Learned estimates of DFT results (not calculations):

| Compound | Symmetry | Case | Method | Remark | Result |
|---|---|---|---|---|---|
| NbC | Fm-3m | - | ML-DFT-r2SCAN | - | room-temperature resistivity 21.9 micro-ohm cm |
| Ir4Au4SeS7 | R3m | iridium antisite on the gold site | ML-DFT-HSE06 | further charges may be stable | (+/0) defect level above the top of the valence band 0.39 eV |